Output of a DFT surrogate for real and hypothetical materials.

Q: What does ML-r2SCAN meta-GGA give for CaMgCu3F10 [P-1]?
A: The estimated smallest direct band-gap energy E_g,dir is 1.7 eV.

Task: estimate the ML-r²SCAN+rVV10 result for Na3La2PuS6 [C2/m].
Answer: estimated smallest direct band-gap energy E_g,dir 1.0 eV

Task: estimate the ML-r2SCAN meta-GGA result for FeNb(PO4)2(SO4) [Cc].
Answer: estimated smallest direct band-gap energy E_g,dir 2.1 eV

Q: What does ML-HSE06 hybrid DFT give for GdTiSbO6 [P312]?
A: The estimated smallest direct band-gap energy E_g,dir is 4.8 eV.

Q: What does ML-r²SCAN+rVV10 give for CsAgThSe3 [Cmcm]?
A: The estimated smallest direct band-gap energy E_g,dir is 2.4 eV.

Task: estimate the ML-r²SCAN+U result for MnCr3P6S2O24 [P1].
Answer: estimated smallest direct band-gap energy E_g,dir 1.3 eV

Q: What does ML-r2SCAN meta-GGA give for magnesium orthotellurate [P21/c]?
A: The estimated smallest direct band-gap energy E_g,dir is 4.1 eV.

Q: What does ML-r²SCAN+rVV10 give for CsRbAs2S4 [C2]?
A: The estimated smallest direct band-gap energy E_g,dir is 2.1 eV.